Estimates for ideal, clean interfaces

compound & functional & remark & work of separation [J/m²] \\
\hline
ZnSnF6 (01-12) with a Ni2Ge (001) overlayer & surrogate r2SCAN+rVV10 & this method failed a lab check: work of separation & 0.72 \\
InP (111)B with a LiGa (111) overlayer & surrogate r2SCAN+rVV10 & this method failed a lab check: work of separation & 1.49 \\
Cu3Au (111) with a Ti3AlC (111) overlayer & surrogate r2SCAN+rVV10 & - & 3.58 \\
SrZn2P2 (0001) with a TaSi2 (0001) overlayer & surrogate r2SCAN+rVV10 & this method failed a lab check: work of separation & 1.65 \\
SrHCl (001) with a MoB (001) overlayer & surrogate r2SCAN+rVV10 & this method failed a lab check: work of separation & 0.41 \\
Pm-3m NdHg(110) on Cmcm ZrSi2(010) & surrogate r2SCAN+rVV10 & - & 2.61 \\
P63/m Nb3Se4(10-10) on Pm-3m ScF3(110) & surrogate r2SCAN+rVV10 & this method failed a lab check: work of separation & 0.71 \\
Pd3B (001) with a MgAu (110) overlayer & surrogate r2SCAN+rVV10 & - & 2.69 \\
TiGa3 (112) with a TaIr3 (100) overlayer & surrogate r2SCAN+rVV10 & - & 4.58 \\
AgGaSe2 (101) with a CuGaO2 (01-12) overlayer & surrogate r2SCAN+rVV10 & - & 0.87 \\
ZnO2H2 (001) with a MgTi2O5 (110) overlayer & surrogate r2SCAN+rVV10 & - & 1.36 \\
Fd-3m ZrMo2(111) on Pnnm RuAs2(010) & surrogate r2SCAN+rVV10 & this method failed a lab check: work of separation & 3.79 \\